Surrogate-model predictions

* B2 TlCl (100)/hexagonal ZnO (10-10) interface: ML-predicted r2SCAN+rVV10 work of separation W_sep 0.45 J/m²
* orthorhombic RuSb2 (101)/orthorhombic CaSc2O4 (001) interface: ML-predicted r2SCAN+rVV10 work of separation W_sep 1.03 J/m²
* I4/mcm Zr2Ni(110) on R-3m RbLuS2(0001): ML-predicted r2SCAN+rVV10 (remark: this method failed a lab check: work of separation) work of separation W_sep 0.34 J/m²
* P4/mmm FePt(100) on Fm-3m Ac(110): ML-predicted r2SCAN+rVV10 work of separation W_sep 3.16 J/m²
* P-Ti3AlC (100)/hexagonal MoSe2 (0001) interface: ML-predicted r2SCAN+rVV10 (remark: this method failed a lab check: work of separation) work of separation W_sep 1.01 J/m²
* monoclinic Ta6S (001)/D8m W5Si3 (101) interface: ML-predicted r2SCAN+rVV10 work of separation W_sep 5.15 J/m²
* tetragonal Zr3Te (110)/cubic ZrN (100) interface: ML-predicted r2SCAN+rVV10 work of separation W_sep 2.88 J/m²
* L12 VRh3 (110)/CsCl-type TiRe (110) interface: ML-predicted r2SCAN+rVV10 work of separation W_sep 5.06 J/m²
* tetragonal Pt2Si (101)/trigonal MgCl2 (0001) interface: ML-predicted r2SCAN+rVV10 (remark: this method failed a lab check: work of separation) work of separation W_sep 0.3 J/m²
* Pnnm In4Te3(010) on F-43m CdTe(110): ML-predicted r2SCAN+rVV10 work of separation W_sep 0.29 J/m²
* cubic Ir (110)/orthorhombic FeAl3Si2 (001) interface: ML-predicted r2SCAN+rVV10 work of separation W_sep 5.67 J/m²
* tetragonal LuPO4 (100)/B3 AlSb (110) interface: ML-predicted r2SCAN+rVV10 work of separation W_sep 1 J/m²
* β-Co (100)/orthorhombic Ag3Sn (001) interface: ML-predicted r2SCAN+rVV10 work of separation W_sep 2.6 J/m²
* face-centered cubic Au (111)/cubic ZrRh3 (111) interface: ML-predicted r2SCAN+rVV10 work of separation W_sep 3.37 J/m²
* cubic Pd3Sn (110)/L12 ThRh3 (100) interface: ML-predicted r2SCAN+rVV10 work of separation W_sep 3.82 J/m²
* orthorhombic InPO4 (011)/tetragonal SmSF (001) interface: ML-predicted r2SCAN+rVV10 work of separation W_sep 0.82 J/m²
* cubic PrB6 (111)/columbite-type MgNb2O6 (100) interface: ML-predicted r2SCAN+rVV10 (remark: this method failed a lab check: work of separation) work of separation W_sep 0.98 J/m²
* body-centered tetragonal Pa (110)/orthorhombic SrCaGe (001) interface: ML-predicted r2SCAN+rVV10 (remark: this method failed a lab check: work of separation) work of separation W_sep 1.72 J/m²
* monoclinic AlNbO4 (001)/monoclinic Ba2Bi2O5 (100) interface: ML-predicted r2SCAN+rVV10 work of separation W_sep 0.74 J/m²
* tetragonal Zr5Te4 (100)/tetragonal ZnSnP2 (110) interface: ML-predicted r2SCAN+rVV10 (remark: this method failed a lab check: work of separation) work of separation W_sep 1.16 J/m²
* tetragonal Pt2Si (100)/cubic Ca (100) interface: ML-predicted r2SCAN+rVV10 work of separation W_sep 2.97 J/m²
* CaF2-type NiSi2 (110)/orthorhombic MoO3 (100) interface: ML-predicted r2SCAN+rVV10 (remark: this method failed a lab check: work of separation) work of separation W_sep 1.48 J/m²
* orthorhombic InI (111)/orthorhombic RuSb2 (010) interface: ML-predicted r2SCAN+rVV10 work of separation W_sep 0.66 J/m²
* cubic Mo3Ga (110)/face-centered cubic Pt (111) interface: ML-predicted r2SCAN+rVV10 work of separation W_sep 5.32 J/m²
* anti-ThCr2Si2-type Gd2BiO2 (001)/tetragonal TiAl (110) interface: ML-predicted r2SCAN+rVV10 work of separation W_sep 2.97 J/m²
* tetragonal Hf2Si (101)/hexagonal Zn (10-10) interface: ML-predicted r2SCAN+rVV10 work of separation W_sep 2.85 J/m²
* P6/mmm ScB2(11-20) on Cm ScAl3N4(010) [wurtzite (11-20)]: ML-predicted r2SCAN+rVV10 (remark: this method failed a lab check: work of separation) work of separation W_sep 2.74 J/m²
* Cr(110) on BaWO4(001) (scheelite structure): ML-predicted r2SCAN+rVV10 (remark: this method failed a lab check: a work of adhesion's change between two substrates) work of separation W_sep 1.4 J/m²
* tetragonal Pt2Si (112)/cubic RuSi (110) interface: ML-predicted r2SCAN+rVV10 (remark: this method failed a lab check: work of separation) work of separation W_sep 3.19 J/m²
* Fm-3m TiC(100) on P63/mmc Ru2B3(10-10): ML-predicted r2SCAN+rVV10 work of separation W_sep 4.36 J/m²
* P63/mmc C(0001) on Fm-3m CsF(110): ML-predicted r2SCAN+rVV10 (remark: this method failed a lab check: work of separation) work of separation W_sep 0.22 J/m²
* Pm-3n Mo3Si(110) on Pm-3m MgAu(110): ML-predicted r2SCAN+rVV10 work of separation W_sep 2.85 J/m²